Rough figures, taken from calculations and perturbed at random.

Modelling P-3m1 AgScSe2(0001) contacted by Pm-3m YPd3(100) (remark: this method failed a lab check: a barrier's change between two metals on one substrate) with approximate r2SCAN+rVV10 with HSE06 band edges, one finds that the barrier height ΦBp is about 0.0 eV.
According to approximate r2SCAN (Ansatz, on VASP's structure, k points: 4), the shift in the Schottky barrier for electrons for substitutional As on Si site 1 (4 Ti and 1 Si neighbors) in the film of the amorphous Ti0.50Si0.50/Si contact (sample 1) equals about -0.05 eV.
The approximate DFT-r2SCAN number for the ΔE relative to the closest pair (lowest found, q = -2, d = 4.5 Å) of C on N's site next to C on N's site in wurtzite GaN (P63mc) is -0.23 eV.
Method: approximate HSE06 + spin-orbit coupling; property: conduction band lineup (second layer measured from the first layer); structure: the GaN/In0.0625Al0.5625Ga0.375N heterojunction (substrate: GaN(10−10)); value: about 0.35 eV.
Going by approximate DFT-r2SCAN, the unrelaxed W_sep for largely disordered IrZr on top of a-ZrO2, interfacial oxygen 4.5 nm⁻² (remark: a learned potential made the glass) should be about 4.20 J m-2.
Result for the Hf-Al pair (HfIn–AlIn) in bixbyite indium(III) oxide, approximate DFT-HSE06 level, Eb (energy released on pairing) for n-type limit, EF = Ec: about -0.07 eV.
The valence band lineup (first layer measured from the second layer) for Si0.875Sn0.125/Ge0.96875Sn0.03125 on Si0.25Ge0.75(001), according to approximate HSE06 + spin-orbit coupling, is about -0.79 eV.
Approximate DFT-HSE06 energy barrier for three-dimensional migration for Pd migration by the interstitial mechanism in ZnS (F-43m, zinc-blende, charge 0): about 0.3 eV.
Modelling the Y impurity in HCP Co at T = 650 K with approximate DFT-r2SCAN, one finds that the GB segregation free energy is about -1.37 eV.
The short answer is that the approximate DFT-HSE06 Eb (energy released on pairing) for Ge_Al^{1+} + Zn_Al^{0} ⇌ (Ge_Al–Zn_Al)^{1+} for the Zn-Ge pair (ZnAl–GeAl) in α-aluminum oxide (#167) is about -0.05 eV.
Using approximate DFT-r2SCAN, we find that the energy of partitioning from GaAs into In0.25Ga0.75As for substitutional S on the As site at the In0.25Ga0.75As/GaAs(001) interface (1.56×10¹⁴ per cm²) is about -0.24 eV.
Entry for LaOCl on ScOBr (remark: this method failed a lab check: barrier for holes): approximate r2SCAN+rVV10 with HSE06 band edges valence band lineup (bottom layer measured from the top layer) = about 0.5 eV.
If you need the Eb (energy released on pairing) for P_Si^{3-} + Si_N^{1-} ⇌ (P_Si–Si_N)^{4-} for the Si-P pair (SiN–PSi) in β-silicon nitride (remark: some electrons of P_Si–Si_N(-4) may be the host's own; P_Si–Si_N(-4) may not be converged; P_Si–Si_N can rearrange into a lower defect; the host may rearrange around P_Si–Si_N(-4); some electrons of P_Si(-3) may be the host's own), approximate DFT-HSE06 gives 2.72 eV.
